Estimated by a model fitted to DFT

| Crystal | Functional | Remark | Work of separation [J/m²] |
|---|---|---|---|
| PtSn2(110) with a VRh3(111) overlayer | estimated r²SCAN+rVV10 | - | 2.9 |
| P4/mmm Sr2Nb5O9(001) on I4/mcm SrS2(112) | estimated r²SCAN+rVV10 | this method failed a lab check: work of separation | 1.1 |
| Y2C(0001) with a V3Sb(111) overlayer | estimated r²SCAN+rVV10 | - | 2.5 |
| Au(110) with a Be(10-11) overlayer | estimated r²SCAN+rVV10 | - | 3 |
| Ce(111)/cubic perovskite-structured SrVO3(110) interface | estimated r²SCAN+rVV10 | this method has passed no lab check, and failed one on pairs that react | 2.7 |
| Cu(111)/Nb-ended 211 MAX-structured Nb2AlC(0001) interface | estimated r²SCAN+rVV10 | this method has passed no lab check, and failed one on pairs that react | 4.3 |
| monoclinic MoO2(010) with a Co2B(211) overlayer | estimated r²SCAN+rVV10 | - | 2 |
| R-3m Bi(0001) on C2/c LaNbO4(010) | estimated r²SCAN+rVV10 | this method failed a lab check: work of separation | 0.4 |
| Fm-3m NbC(100) on P4/mmm NbRu(101) | estimated r²SCAN+rVV10 | - | 3.7 |
| hexagonal Co(10-10) with a VNi3(112) overlayer | estimated r²SCAN+rVV10 | - | 4.6 |
| K(111) with a Pd(100) overlayer | estimated r²SCAN+rVV10 | - | 1.5 |
| Ce(111)/wurtzite-structured ZnO(11−20) interface | estimated r²SCAN+rVV10 | this method failed a lab check: a work of adhesion's change between two substrates | 2.4 |